Estimates, from a fitted model

Columns: ML-estimated mean atomic volume [Å³]; ML-estimated linear thermal expansion coefficient [10⁻⁶ K⁻¹]; ML-estimated formation enthalpy [eV/atom]; ML-estimated bulk modulus K [GPa]
KTi2As3O12 13.85 8.9 -2.2 60
V4H5O2F 8.01 14.9 -1.2 110
Sr3V1.93Mo0.07O8.1 14.73 12.8 -3.0 73
Al2Si0.85C0.15O5 10.24 7.3 -3.3 160
HfAg4Se4 23.9 13.8 -0.55 42
AgBSe3 21.5 16.7 -0.18 26
Na2Zr2MgH12O6F12 10.24 20.4 -2.3 33
Nb2TaSn4 21.0 10.2 -0.21 120
La3Ag7As4 21.5 16.5 -0.68 75
YBa3EuO6 18.06 10.5 -3.3 90
Rb2LaP2S7 27.3 22.8 -1.2 20
CuRuCl6 23.4 27.0 -0.69 15
RbGeF3 19.55 32.7 -2.6 15
Y3In4Ti3 23.2 12.3 -0.45 75
BaLi2GeO4 12.96 14.4 -2.5 79
Li4CoWC8N8Cl3 (P21/c, no. 14) 16.64 21.0 -0.30 19
MoP2H2CS9 21.3 19.3 -0.31 14
Tl7Li36Te22 24.7 26.6 -1.0 24
B3Fe2Mo 8.84 8.3 -0.42 270
KSi2TeO7 14.04 10.3 -2.4 61
Sr2SmInTe5 33.8 14.0 -1.4 34
Pr2ZnFeO6 11.84 10.7 -2.7 160
ZnCuH8Br4O4 (P-1, no. 2) 13.94 21.5 -1.0 19
P21 MnAs2O7 12.49 7.0 -1.5 62